Machine-learning estimates for known or invented materials (not calculations).

- TiO2 (space group P42/mnm), Nb on Ti's site: ML-r²SCAN with HSE06 band edges (remark: further charges may be stable) Ec − ε(1-/0) 0.19 eV